# A fitted model's guesses (not first-principles results)

When tetragonal TiB in P4/mbm is calculated with ML-r2SCAN meta-GGA, the phonon free energy Fph(200 K) is 76.1 meV/atom.
We ran ML-r2SCAN+rVV10 on orthorhombic Ra3SiO in Pnma and found that its phonon free energy Fph(200 K) is -20.4 meV/atom.
We ran ML-r2SCAN meta-GGA on tetragonal Sn7Mn4 in P-4c2 and found that its phonon free energy Fph(200 K) is -10.6 meV/atom.
We ran ML-r2SCAN meta-GGA on monoclinic Bi2Ca14S7O10 in P2_1/m and found that its phonon free energy Fph(200 K) is 31.5 meV/atom.